According to ML-r²SCAN, orthorhombic SrPrMg2Al4 (#63) (remark: 4f levels left out) has a predicted VBM–CBM gap of 0.00 eV.